Machine-learning estimates, not calculations

crystal & method & remark & result \\
\hline
Co(0001) deposited on V-terminated V₃Si(111) (A15 type) & estimated r2SCAN+rVV10 & this method has passed no lab check, and failed one on pairs that react & work of separation (WoS) 4.38 J/m² \\
cubic V₃Si(110)/hexagonal Nb₂GaC(0001) & estimated r2SCAN+rVV10 & - & work of interfacial separation 4.61 J/m² \\
B2 TbMg(110)/rhombohedral PdCoO₂(0001) & estimated r2SCAN+rVV10 & - & work of interfacial separation 5.62 J/m² \\
cubic LaCd(100)/cubic TiN(100) & estimated r2SCAN+rVV10 & - & work of interfacial separation 1.63 J/m² \\
cubic LaAlO₃(110)/cubic SiC₂N₄(110) & estimated r2SCAN+rVV10 & - & work of interfacial separation 1.17 J/m² \\
tetragonal AlInP₂(001) [zincblende (100)]/tetragonal Ba₃In₂O₆(001) & estimated r2SCAN+rVV10 & - & work of interfacial separation 0.98 J/m² \\
D022 NbGa₃(112)/tetragonal Fe₂B(001) & estimated r2SCAN+rVV10 & - & work of interfacial separation 4.07 J/m² \\
Ag(111) deposited on BaF₂(111) (fluorite type) & estimated r2SCAN+rVV10 & this method failed a lab check: a work of adhesion's change between two substrates & work of separation (WoS) 0.44 J/m² \\